Neural-network predictions for possibly hypothetical materials (not calculations):

Ba$_{29}$Sn$_7$Br$_{30}$ (space group C2), 300 K by ML-r²SCAN+rVV10 => median speed (heat carriers) 1.32 km/s
YSc$_2$N$_3$ (space group C2/m), 300 K by ML-r2SCAN => median speed (heat carriers) 4.76 km/s
NiIrUS6 (space group P-31c), at 300 K by ML-r²SCAN+U => median speed (heat carriers) 2.19 km/s
NaRbF$_2$ (space group R-3m), 300 K by ML-r2SCAN => median speed (heat carriers) 2.23 km/s
Cs2Rh3S4 (space group Fmmm), at 300 K by ML-r²SCAN+rVV10 => median speed (heat carriers) 1.78 km/s
Zn$_2$Ge$_2$SbP$_3$ (space group C2), 300 K by ML-r²SCAN+rVV10 => median speed (heat carriers) 2.75 km/s
Mn2SiS4 (space group Cmmm), at 300 K by ML-r2SCAN => median speed (heat carriers) 3.23 km/s
Ca$_3$AlP$_3$ (space group Pnma), 300 K by ML-r2SCAN => median speed (heat carriers) 3.19 km/s
Ra$_6$MgRu$_2$S$_{12}$ (space group C2/m), 300 K by ML-r2SCAN => median speed (heat carriers) 1.87 km/s
CuGaIBr$_3$ (space group R3c), 300 K by ML-r²SCAN+rVV10 => median speed (heat carriers) 1.23 km/s
Zn2GeS4 (space group Cmmm), at 300 K by ML-r2SCAN => median speed (heat carriers) 2.73 km/s
MnV$_2$Se$_2$S$_2$ (space group C2/m), 300 K by ML-r2SCAN => median speed (heat carriers) 2.68 km/s